Surrogate-model predictions

| Formula | Method | Remark | Work of separation (WoS) [J/m2] |
|---|---|---|---|
| AgCoO₂(0001) covered by TiSb₂(112) | surrogate r²SCAN+rVV10 | this method failed a lab check: work of separation | 2.05 |
| RbPrSe₂(101̄4) covered by SnF₄(001) | surrogate r²SCAN+rVV10 | - | 0.48 |